Estimates, from a fitted model

For each compound: ML-estimated band gap energy [eV]; ML-estimated hardness [GPa]; ML-estimated electronic dielectric constant; ML-estimated bulk modulus [GPa]; ML-estimated enthalpy of formation [eV/at.]
BiOCl₀.₄Br₀.₆ | 2.84, 1.22, 6.1, 48, -1.29
K0.05Ba3.95Hf3O10 | 5.11, 8.0, 4.07, 140, -3.64
ScCu(TaSe3)2 | 0.51, 3.31, 13.5, 68, -1.05
CsY₀.₂Lu₀.₈BeSe₃ | 2.68, 2.32, 4.85, 29, -1.59
hexagonal Zn₀.₂Cu₀.₈O (P6₃mc) | 1.84, 4.53, 5.9, 130, -0.96
Zr0.9Ti0.1S3 | 1.81, 3.30, 7.0, 45, -1.56
EuBiO₃ | 2.55, 6.0, 5.6, 110, -2.44
Mn₀.₀₁Co₀.₉₉SP | 0.37, 13.6, 16.7, 160, -0.62
Sr₂CdN₂ | 1.31, 4.07, 6.1, 67, -0.55
EuLuAgSe₃ | 1.79, 1.72, 7.2, 52, -1.67
Li₂Ge₀.₉Si₀.₁PbS₄ | 2.46, 1.97, 6.8, 44, -0.92
CaOsO₃ | 0.22, 11.1, 9.2, 190, -2.03
Ca₁₀Sn₀.₉₆Ge₁₅.₀₄Fe₆O₅₁ | 2.88, 6.1, 3.37, 110, -2.30
tetragonal PbW₀.₈₅Mo₀.₁₅O₄ (I4₁/a) | 3.89, 2.55, 4.67, 64, -1.91
orthorhombic ZnHgGeSe₄ (Ama2) | 1.67, 2.02, 7.9, 41, -0.46
Gd(AgS)3 | 1.76, 1.24, 7.6, 61, -0.91